Neural-network predictions for possibly hypothetical materials (not simulated directly)

[ML-r2SCAN+rVV10 shifted to the HSE06 gap] SrCa3Hf4O12 [Pm]: optical birefringence at 589 nm = 0.0163
[ML-r2SCAN] Er2As2PdAu [R3m]: interband part of Im ε(ω) at a photon energy of 0.75 eV = 11.0
[ML-r2SCAN+rVV10] K2Li2SiSe4 [C2/m, no. 12]: average volume per atom = 24.8 Å^3/atom
[ML-r2SCAN+rVV10 shifted to the HSE06 gap] ScBr3 [R-3]: n at 589 nm = 2.05